Crystal & Symmetry & Case & Theory & Remark & Result \\
\hline
monoclinic Al$_2$As$_2$BaCdP$_{10}$Te & P2$_1$/c, no. 14 & substitutional germanium impurity at the arsenic site (Ge$_{\mathrm{As}}$), in the growth regime where the defect forms most readily & ML-r2SCAN+rVV10 with HSE06 band edges & further charges may be stable & midgap formation energy 0.60 eV \\
monoclinic Cu$_2$HgIn$_2$S$_5$ & Cm, no. 8 & substitutional tin impurity at the indium site (Sn$_{\mathrm{In}}$), in the growth regime where the defect forms most readily & ML-r2SCAN with HSE06 band edges & further charges may be stable & midgap formation energy 0.27 eV \\
InSb & P63mc & interstitial Ni & an ML model of the study of a defect (r2SCAN+rVV10, against HSE06's band edges) & further charges may be stable & ΔE$_f$ of the defect at midgap under optimal growth conditions for its formation 1.81 eV \\
monoclinic Cu$_3$PSSe$_3$ & Cm, no. 8 & hydrogen interstitial defect (H$_{\mathrm{i}}$), in the growth regime where the defect forms most readily & ML-r2SCAN with HSE06 band edges & further charges may be stable & midgap formation energy 1.72 eV \\
orthorhombic Cu$_2$S$_2$Se$_2$SnZn & Fmm2, no. 42 & vacancy on the selenium sublattice (V$_{\mathrm{Se}}$), in the growth regime where the defect forms most readily & ML-r2SCAN with HSE06 band edges & further charges may be stable & midgap formation energy 1.14 eV \\
MgSnAsP & I212121 & C on As's site, in the growth that favours it most & ML-r2SCAN+rVV10 with HSE06 band edges & further charges may be stable & midgap formation energy 2.79 eV \\
monoclinic Ca$_5$MgO$_6$ & C2/m, no. 12 & substitutional lanthanum impurity at the calcium site (La$_{\mathrm{Ca}}$), in the growth regime where the defect forms most readily & ML-r2SCAN with HSE06 band edges & further charges may be stable & midgap formation energy -0.79 eV \\
orthorhombic Au$_2$BaSe$_4$Sn & Pban, no. 50 & vacancy on the selenium sublattice (V$_{\mathrm{Se}}$), in the growth regime where the defect forms most readily & ML-r2SCAN with HSE06 band edges & further charges may be stable & midgap formation energy 1.18 eV \\
rhombohedral Li$_8$PbS$_6$ & R$\bar{3}$, no. 148 & vacancy on the lithium sublattice (V$_{\mathrm{Li}}$), in the growth regime where the defect forms most readily & ML-r2SCAN with HSE06 band edges & further charges may be stable & midgap formation energy 0.90 eV \\
rhombohedral Li$_2$NbO$_6$Ta & R3, no. 146 & antisite lithium on the niobium sublattice (Li$_{\mathrm{Nb}}$), in the growth regime where the defect forms most readily & ML-r2SCAN with HSE06 band edges & further charges may be stable & midgap formation energy 3.05 eV \\
tetragonal Ag$_2$BaF$_2$SrTe$_2$ & P4mm, no. 99 & substitutional antimony impurity at the tellurium site (Sb$_{\mathrm{Te}}$), in the growth regime where the defect forms most readily & ML-r2SCAN with HSE06 band edges & further charges may be stable & midgap formation energy 1.14 eV \\
rhombohedral B$_2$CaGa$_2$O$_7$ & R$\bar{3}$c, no. 167 & substitutional silicon impurity at the gallium site (Si$_{\mathrm{Ga}}$), in the growth regime where the defect forms most readily & ML-r2SCAN with HSE06 band edges & further charges may be stable & midgap formation energy -0.28 eV \\
monoclinic CoP$_2$ (cobalt diphosphide) & P2$_1$/c, no. 14 & substitutional carbon impurity at the phosphorus site (C$_{\mathrm{P}}$), in the growth regime where the defect forms most readily & ML-r2SCAN with HSE06 band edges & further charges may be stable & midgap formation energy 2.92 eV \\
tetragonal N$_2$SrTi & P4/nmm, no. 129 & substitutional nickel impurity at the strontium site (Ni$_{\mathrm{Sr}}$), in the growth regime where the defect forms most readily & ML-r2SCAN with HSE06 band edges & further charges may be stable & midgap formation energy 3.21 eV \\
tetragonal Al$_2$CTe & I$\bar{4}$2d, no. 122 & sodium interstitial defect (Na$_{\mathrm{i}}$) & an ML model of the study of a defect (r2SCAN, against HSE06's band edges) & further charges may be stable & ΔE$_f$ of the defect at midgap under optimal growth conditions for its formation 1.88 eV \\
monoclinic Ca$_4$O$_9$Ta$_2$ & P2$_1$/c, no. 14 & substitutional chlorine impurity at the oxygen site (Cl$_{\mathrm{O}}$), in the growth regime where the defect forms most readily & ML-r2SCAN with HSE06 band edges & further charges may be stable & midgap formation energy 0.48 eV \\
triclinic Ac$_2$BiO$_4$ & P1, no. 1 & substitutional fluorine impurity at the oxygen site (F$_{\mathrm{O}}$), in the growth regime where the defect forms most readily & ML-r2SCAN with HSE06 band edges & further charges may be stable & midgap formation energy 0.28 eV \\
trigonal Cl$_7$TeZr$_3$ & P$\bar{3}$m1, no. 164 & substitutional sulfur impurity at the chlorine site (S$_{\mathrm{Cl}}$), in the growth regime where the defect forms most readily & ML-r2SCAN+rVV10 with HSE06 band edges & further charges may be stable & midgap formation energy 0.51 eV \\
monoclinic Zn$_3$O(SO$_4$)$_2$ (zinc oxysulfate) & P2$_1$/m, no. 11 & oxygen self-interstitial (O$_{\mathrm{i}}$), in the growth regime where the defect forms most readily & ML-r2SCAN with HSE06 band edges & further charges may be stable & midgap formation energy 3.05 eV \\
cubic Hg$_3$MgS$_4$ & P$\bar{4}$3m, no. 215 & substitutional fluorine impurity at the sulfur site (F$_{\mathrm{S}}$), in the growth regime where the defect forms most readily & ML-r2SCAN+rVV10 with HSE06 band edges & further charges may be stable & midgap formation energy 1.06 eV \\
AgInSe2 & I-42d & interstitial Ag, in the growth that favours it most & ML-r2SCAN+rVV10 with HSE06 band edges & further charges may be stable & midgap formation energy 0.58 eV \\
cubic ScF$_{3}$ & Pm$\bar{3}$m & samarium incorporated on the scandium sublattice, Δμ at the growth limit of lowest defect ΔH$_{f}$ & ML-r2SCAN with HSE06 band edges & further charges may be stable & midgap formation energy 1.06 eV \\
tetragonal BeIn$_2$S$_4$Si & P4$_2$/nmc, no. 137 & substitutional chromium impurity at the silicon site (Cr$_{\mathrm{Si}}$), in the growth regime where the defect forms most readily & ML-r2SCAN with HSE06 band edges & further charges may be stable & midgap formation energy 0.95 eV \\
CaF2 & Pnma & S on F's site, in the growth that favours it most & ML-r2SCAN with HSE06 band edges & further charges may be stable & midgap formation energy 2.70 eV \\